Estimated by a model fitted to DFT

Crystal	Symmetry	System	Method	Remark	Result
2H-WSe2	-	interstitial N atom complexed with an interstitial H atom	ML-estimated HSE06	shallow levels aren't counted	transition level ε(2+/0) measured from the VBM 0.01 eV
Ge	-	interstitial C atom complexed with Si at a substitutional site	ML-HSE06	shallow levels aren't counted	transition level ε(1+/0) measured from the VBM 0.04 eV
Si	-	interstitial Li atom complexed with Bi at a substitutional site	surrogate HSE06	shallow levels aren't counted	transition level ε(2+/1+) measured from the VBM 0.78 eV
zinc-blende InP	F-43m	Ag on In's site next to Si on In's site	surrogate HSE06	shallow levels aren't counted	transition level ε(1+/0) measured from the VBM 0.04 eV
zincblende Si0.5Ge0.5	-	Pt-for-Si substitution complexed with a Be-for-Ge substitution, alloy with ordered site occupancy	ML-HSE06	shallow levels aren't counted	transition level ε(1-/2-) measured from the VBM 0.73 eV
AlN	-	interstitial K atom complexed with a Sc-for-Al substitution	surrogate HSE06	shallow levels aren't counted	transition level ε(1+/1-) measured from the VBM 5.24 eV
InGaZnO4	P2/m	Sr-for-In substitution complexed with a Li-for-Zn substitution, alloy with ordered site occupancy	ML-predicted HSE06	shallow levels aren't counted	transition level ε(2+/1+) measured from the VBM 0 eV
sinoite (Si2N2O)	-	interstitial Na atom complexed with a C-for-Si substitution	estimated HSE06	shallow levels aren't counted	transition level ε(1-/2-) measured from the VBM 6.29 eV
β-Si3N4	P63/m	Zn-for-Si substitution complexed with an In-for-Si substitution	ML-HSE06	shallow levels aren't counted	transition level ε(1+/0) measured from the VBM 0.02 eV
α-quartz SiO2	P3221	Sb on Si's site next to interstitial Li	estimated HSE06	shallow levels aren't counted	transition level ε(0/2-) measured from the VBM 7.13 eV
ordered Hf0.5Zr0.5O2	Pc	Y-for-Hf substitution complexed with a Be-for-Zr substitution, alloy with ordered site occupancy	ML-HSE06	shallow levels aren't counted	transition level ε(0/1-) measured from the VBM 1.05 eV
cuprite (Cu2O)	-	O vacancy complexed with an Al-for-Cu substitution	estimated HSE06	shallow levels aren't counted	transition level ε(2+/1+) measured from the VBM 0.75 eV
β-Ga2O3	C2/m	C on O's site next to interstitial Co	ML-estimated HSE06	shallow levels aren't counted	transition level ε(0/1-) measured from the VBM 3.73 eV
baddeleyite (ZrO2)	-	Zn-for-Zr substitution complexed with a Na-for-Zr substitution	estimated HSE06	shallow levels aren't counted	transition level ε(2-/3-) measured from the VBM 1.61 eV
θ-Al2O3	C2/m	Si-for-Al substitution complexed with a Nb-for-Al substitution	ML-HSE06	shallow levels aren't counted	transition level ε(3+/2+) measured from the VBM 2.74 eV
monoclinic HfO2	P21/c	As on Hf's site next to interstitial N	ML-HSE06	shallow levels aren't counted	transition level ε(3+/2+) measured from the VBM 1.65 eV
GaP	-	interstitial Li atom complexed with a Ta-for-Ga substitution	surrogate HSE06	shallow levels aren't counted	transition level ε(1+/0) measured from the VBM 1.83 eV
zircon-type ZrSiO4	-	Zr vacancy complexed with a S-for-O substitution	surrogate HSE06	shallow levels aren't counted	transition level ε(0/1-) measured from the VBM 2.46 eV
MgO	Fm-3m	I on O's site next to interstitial Fe	ML-estimated HSE06	shallow levels aren't counted	transition level ε(4+/3+) measured from the VBM 0.95 eV
h-BN	-	Y-for-B substitution complexed with a B-on-N antisite	estimated HSE06	shallow levels aren't counted	transition level ε(0/1-) measured from the VBM 3.48 eV
4H-SiC	-	S-for-C substitution complexed with a Ca-for-Si substitution	ML-predicted HSE06	shallow levels aren't counted	transition level ε(2+/1+) measured from the VBM 0.21 eV
ZnO	-	interstitial N atom complexed with a Fe-for-Zn substitution	estimated HSE06	shallow levels aren't counted	transition level ε(2+/1+) measured from the VBM 0.2 eV
rhombohedral LaAlO3	-	interstitial Na atom complexed with an interstitial Mn atom	ML-HSE06	shallow levels aren't counted	transition level ε(1+/0) measured from the VBM 4.7 eV
GaAs	-	Ti-for-Ga substitution complexed with a Cu-for-Ga substitution	estimated HSE06	shallow levels aren't counted	transition level ε(1-/2-) measured from the VBM 1.24 eV
2H-MoS2	P63/mmc	Cl-for-S substitution complexed with a Be-for-Mo substitution	ML-HSE06	shallow levels aren't counted	transition level ε(0/1-) measured from the VBM 0.16 eV
GaN	-	Li-for-Ga substitution complexed with an I-for-N substitution	surrogate HSE06	shallow levels aren't counted	transition level ε(2+/1+) measured from the VBM 0.34 eV
cubic Y2O3	Ia-3	Sc on Y's site next to a vacancy of O	estimated HSE06	shallow levels aren't counted	transition level ε(2+/1+) measured from the VBM 3.3 eV
cubic Sc2O3	-	interstitial Cl atom complexed with a Sc vacancy	surrogate HSE06	shallow levels aren't counted	transition level ε(1+/0) measured from the VBM 1.5 eV
α-quartz GeO2	-	S-for-O substitution complexed with a P-for-O substitution	ML-estimated HSE06	shallow levels aren't counted	transition level ε(4+/3+) measured from the VBM 0.25 eV